At the ML-r²SCAN level, Dy<sub>2</sub>PuTm<sub>3</sub> (#15) (remark: 4f levels left out) shows a predicted band-gap energy of 0.00 eV. According to ML-r²SCAN, Ca<sub>8</sub>Zr<sub>2</sub>Cu<sub>4</sub>NiAs<sub>2</sub>N<sub>11</sub> (#143) (remark: without LO-TO splitting) has a maximum zone-center phonon frequency (no LO-TO splitting) of 794 cm⁻¹.